Surrogate-model predictions

Within surrogate r²SCAN+rVV10, P21/c Ag2SiS3(10-1) on R-3m Th3N4(0001) is found to have an interface separation energy of 0.65 J/m².
Within surrogate r²SCAN+rVV10, P63/mmc Ti2AlN(0001) on P42/n Nb3Si(100) is found to have an interface separation energy of 4.2 J/m².
Within surrogate r²SCAN+rVV10, a film of Mo3Ga(110) on RbBr(100) (remark: this method failed a lab check: work of separation) is found to have an interface separation energy of 0.67 J/m².
a film of AgScSe2(0001) on K2MgH4(001) was studied in surrogate r²SCAN+rVV10, where its interface separation energy equals 1.16 J/m².
Within surrogate r²SCAN+rVV10, a film of SrZn2As2(0001) on RbYS2(0001) is found to have an interface separation energy of 0.27 J/m².
a film of AgYTe2(101) on KCuO2(010) was studied in surrogate r²SCAN+rVV10, where its interface separation energy equals 0.18 J/m².
Within surrogate r²SCAN+rVV10, a film of Os(10-11) on Cu15Si4(110) is found to have an interface separation energy of 4.79 J/m².
a film of V(110) on TaSb2(20-1) was studied in surrogate r²SCAN+rVV10, where its interface separation energy equals 3.06 J/m².